TiN(001)/Sr-terminated SrVO3(001) (cubic perovskite structure)
functional: ML-r2SCAN+rVV10
remark: this method failed a lab check
contact angle: 120 degrees

Mg(0001)/Si3N4(10−10) (α-silicon nitride structure)
functional: ML-r2SCAN+rVV10
remark: this method failed a lab check
contact angle: 0 degrees

Cd(0001)/MgF2(101) (rutile structure)
functional: ML-r2SCAN+rVV10
remark: this method failed a lab check
contact angle: 105 degrees

Pd(111)/SrHfO3(001) (orthorhombic perovskite structure)
functional: ML-r2SCAN+rVV10
remark: this method failed a lab check
contact angle: 105 degrees

NiAl(110)/Pd-terminated PdCoO2(0001) (delafossite structure)
functional: ML-r2SCAN+rVV10
remark: this method failed a lab check
contact angle: 2 degrees

Zn(0001)/B-terminated AlB2(10−14) (aluminium diboride structure)
functional: ML-r2SCAN+rVV10
remark: this method failed a lab check
contact angle: 0 degrees

Pt(111)/WO3(010) (monoclinic tungsten trioxide structure)
functional: ML-r2SCAN+rVV10
remark: this method failed a lab check
contact angle: 138 degrees

Ag(001) on LaPO4(001) (monazite structure)
functional: ML-r2SCAN+rVV10
remark: this method failed a lab check
contact angle: 123 degrees

Ir(111)/VB(101) (CrB structure)
functional: ML-r2SCAN+rVV10
remark: this method failed a lab check
contact angle: 43 degrees

CuPd(110)/VB(101) (CrB structure)
functional: ML-r2SCAN+rVV10
remark: this method failed a lab check
contact angle: 7 degrees

Cu3Au(111)/LaScO3(001) (orthorhombic perovskite structure)
functional: ML-r2SCAN+rVV10
remark: this method failed a lab check
contact angle: 108 degrees

Tl(0001)/PdCoO2(01−11) (delafossite structure)
functional: ML-r2SCAN+rVV10
remark: this method failed a lab check
contact angle: 0 degrees

Al(111)/V2O5(001) (shcherbinaite structure)
functional: ML-r2SCAN+rVV10
remark: this method failed a lab check
contact angle: 47 degrees

Zn(0001)/Al-terminated AlB2(0001) (aluminium diboride structure)
functional: ML-r2SCAN+rVV10
remark: this method failed a lab check
contact angle: 1 degrees

Fe(110)/C(0001) (graphite structure)
functional: ML-r2SCAN+rVV10
remark: this method failed a lab check
contact angle: 138 degrees

Pd(111)/Li3PO4(110) (lithiophosphate structure)
functional: ML-r2SCAN+rVV10
remark: this method failed a lab check
contact angle: 131 degrees

Ni(001)/MoC(10−10) (tungsten carbide structure)
functional: ML-r2SCAN+rVV10
remark: this method failed a lab check
contact angle: 38 degrees

Rh(001)/Sr-terminated SrVO3(001) (cubic perovskite structure)
functional: ML-r2SCAN+rVV10
remark: this method failed a lab check
contact angle: 122 degrees

Re(0001) on Ni2B(101) (CuAl2 structure)
functional: ML-r2SCAN+rVV10
remark: this method failed a lab check
contact angle: 58 degrees

Re(0001)/CaTiO3(001) (orthorhombic perovskite structure)
functional: ML-r2SCAN+rVV10
remark: this method failed a lab check
contact angle: 122 degrees

Os(0001)/Ta-terminated TaN(10−11) (tungsten carbide structure)
functional: ML-r2SCAN+rVV10
remark: this method failed a lab check
contact angle: 66 degrees

Pt3Sn(111) on Ta2Si(101) (CuAl2 structure)
functional: ML-r2SCAN+rVV10
remark: this method failed a lab check
contact angle: 1 degrees

Pd(001) on TiO2(110) (rutile structure)
functional: ML-r2SCAN+rVV10
remark: this method failed a lab check
contact angle: 114 degrees

Cu(001) on MgCO3(10−14) (calcite structure)
functional: ML-r2SCAN+rVV10
remark: this method failed a lab check
contact angle: 138 degrees